ML estimates for possibly hypothetical materials (not simulated directly):

crystal, space group, case, method, remark, result
cubic Zr-W-Bi compound Zr15WBi16(1 0 0) surface, Im-3m, -, ML-RPBE, -, E_ads(N) from RPBE -1.77 eV
triclinic SrCa3Zn2Cd2As4S2, P-1, -, ML-r2SCAN+rVV10, -, estimated energy gap 1.24 eV
monoclinic La2BN3, P2_1/c, -, ML-r2SCANh, without LO-TO splitting, highest optical phonon frequency at Γ 1305 cm-1
Ti-terminated Ti3AlC2 (0001) (312 MAX structure)–Ru (0001) interface, -, -, ML-r2SCAN+rVV10, this method failed a lab check, W_sep 5.64 J/m^2
fcc scandium, -, isolated W solute atom, ML-r2SCAN meta-GGA, -, solution energy E_sol (elemental solute reference) 1.18 eV
"I-4 Cu2ZnGeTe4(001) on Pnma YScO3(001), fit 4", -, -, ML-r2SCAN+rVV10 with HSE06 band edges, -, band offset VBM(Cu2ZnGeTe4) − VBM(YScO3) 2.51 eV
"glassy Si-B-O-N (cation ratio Si:B = 94:6, N/(N+O) = 0.2)", -, -, ML-r2SCAN+rVV10, a learned potential made the glass, E 92 GPa
PtAu2Be3, P-3m1, (10-12) surface, ML-r2SCAN meta-GGA, -, workfunction 5.02 eV
amorphous Fe44La25Zr21B10 oxide, -, -, ML-r2SCAN meta-GGA, a learned potential made the glass, static relative permittivity εr 18.9
orthorhombic diantimony pentoxide(1 1 0) surface, Pmmn, -, ML-r2SCAN meta-GGA, -, ionization potential 7.79 eV
orthorhombic rubidium copper vanadium oxide Rb2CuVO4, Cmc2_1, "neutral vanadium monovacancy, V-rich chemical potentials", ML-r2SCAN meta-GGA, -, formation enthalpy 9.66 eV
Li3PO4 (010) (lithiophosphate structure)–Cd (0001) interface, -, -, ML-r2SCAN+rVV10, this method failed a lab check, W_sep 0.39 J/m^2